LaAlSi (P-6m2) was studied in ML-r²SCAN (remark: without LO-TO splitting), where its highest optical phonon frequency at Γ equals 419 1/cm.